Estimates for ideal, clean interfaces

Calculations on a ThGe(100)/Pd16S7(110) junction with ML-predicted r2SCAN+rVV10 yield an interfacial work of separation of 2.88 J m⁻².